Surrogate-model predictions

Calculations on P-6m2 TaN(10-11) on Cmcm TiSi2(001) with ML-predicted r²SCAN+rVV10 yield a work of separation of 3.64 J/m². With ML-predicted r²SCAN+rVV10, we obtain for the cubic Fe(110)/β′-NbRu(110) interface a work of separation of 4.94 J/m². Calculations on the tetragonal HfO2(001)/tetragonal Sr2ZnN2(001) interface with ML-predicted r²SCAN+rVV10 yield a work of separation of 0.81 J/m². With ML-predicted r²SCAN+rVV10, we obtain for the tetragonal NbAs(101)/hexagonal Ti2GaC(0001) interface a work of separation of 3.8 J/m². Calculations on the β′-NbRu(111)/orthorhombic TiGe2(111) interface with ML-predicted r²SCAN+rVV10 yield a work of separation of 4.03 J/m². With ML-predicted r²SCAN+rVV10, we obtain for the hexagonal Hf(10-11)/rhombohedral MoS2(0001) interface (remark: this method failed a lab check: work of separation) a work of separation of 2.62 J/m². Calculations on Fm-3m Cu(110) on Pm-3n Nb3Ge(100) with ML-predicted r²SCAN+rVV10 yield a work of separation of 3.59 J/m². Calculations on the tetragonal TiH2(101)/4H SiC(0001)B interface with ML-predicted r²SCAN+rVV10 (remark: this method failed a lab check: work of separation) yield a work of separation of 3.24 J/m². With ML-predicted r²SCAN+rVV10, we obtain for Fm-3m CoSi2(110) on Fm-3m PbSe(110) (remark: this method failed a lab check: work of separation) a work of separation of 1.22 J/m². Calculations on the hexagonal TaB2(10-11)/hexagonal C(0001) interface with ML-predicted r²SCAN+rVV10 yield a work of separation of 0.37 J/m². Calculations on the monoclinic Co2Al9(011)/α-Ti3SiC2(0001) interface with ML-predicted r²SCAN+rVV10 yield a work of separation of 3.89 J/m². Calculations on the tetragonal Nb4O5(201)/rhombohedral CrI3(0001) interface with ML-predicted r²SCAN+rVV10 (remark: this method failed a lab check: work of separation) yield a work of separation of 0.65 J/m². With ML-predicted r²SCAN+rVV10, we obtain for the hexagonal Pm(0001)/tetragonal InGaSb2(112) [zincblende (110)] interface (remark: this method failed a lab check: work of separation) a work of separation of 2.01 J/m². Calculations on the tetragonal Sn(110)/cubic MgAg(111) interface with ML-predicted r²SCAN+rVV10 yield a work of separation of 1.71 J/m². With ML-predicted r²SCAN+rVV10, we obtain for the Chevrel-phase Mo3Te4(10-11)/HfO2(001) [Pbca] interface (remark: this method failed a lab check: work of separation) a work of separation of 0.74 J/m². Calculations on the fcc Au(100)/β-PbF2(110) interface with ML-predicted r²SCAN+rVV10 (remark: this method failed a lab check: work of separation) yield a work of separation of 0.54 J/m². With ML-predicted r²SCAN+rVV10, we obtain for the hexagonal SrAg5(11-21)/pyrochlore Bi2Ir2O7(100) interface a work of separation of 2.04 J/m². Calculations on the bcc Cr(111)/cubic SrMg(100) interface with ML-predicted r²SCAN+rVV10 yield a work of separation of 2.28 J/m². With ML-predicted r²SCAN+rVV10, we obtain for the bcc Ra(100)/cubic Nb3Pt(111) interface a work of separation of 1.81 J/m². With ML-predicted r²SCAN+rVV10, we obtain for the cubic YZn(100)/tetragonal Ba2PbO4(112) interface (remark: this method failed a lab check: work of separation) a work of separation of 3.47 J/m². Calculations on the cubic Ge(100)/tetragonal RbN3(001) interface with ML-predicted r²SCAN+rVV10 yield a work of separation of 0.66 J/m². Calculations on the L21 Co2FeAl(111)/TiSi2(010) [Cmcm] interface with ML-predicted r²SCAN+rVV10 yield a work of separation of 4.72 J/m². With ML-predicted r²SCAN+rVV10, we obtain for the cubic Mg2Sn(110)/monoclinic ScTaO4(010) interface a work of separation of 0.72 J/m². With ML-predicted r²SCAN+rVV10, we obtain for the cubic Fe(111)/rhombohedral CdCl2(0001) interface (remark: this method failed a lab check: work of separation) a work of separation of 0.57 J/m². With ML-predicted r²SCAN+rVV10, we obtain for P-31m Ta2N(11-2-1) on I-42m Cu2ZnSiTe4(110) (remark: this method failed a lab check: work of separation) a work of separation of 1.65 J/m². With ML-predicted r²SCAN+rVV10, we obtain for the monoclinic NbSb2(001)/cubic LiCl(100) interface (remark: this method failed a lab check: work of separation) a work of separation of 0.69 J/m². Calculations on the tetragonal Si3Ge(112) [diamond structure (110)]/cubic Ge(110) interface with ML-predicted r²SCAN+rVV10 yield a work of separation of 2.95 J/m². With ML-predicted r²SCAN+rVV10, we obtain for R-3m LiPb(11-20) on P-4m2 AlInAs2(100) [zincblende (110)] (remark: this method failed a lab check: work of separation) a work of separation of 0.76 J/m². Calculations on R-3c InF3(10-14) on R-3c NaNO3(10-14) with ML-predicted r²SCAN+rVV10 yield a work of separation of 0.96 J/m². With ML-predicted r²SCAN+rVV10, we obtain for the cubic SrZrO3(110)/pyrochlore Ca2Nb2O7(110) interface a work of separation of 1.22 J/m². Calculations on the cubic Fe4N(110)/α-Ti3AlC2(0001) interface with ML-predicted r²SCAN+rVV10 yield a work of separation of 4.43 J/m². With ML-predicted r²SCAN+rVV10, we obtain for Pm-3m TmIn3(100) on Pm-3m NdZn(100) a work of separation of 2.2 J/m².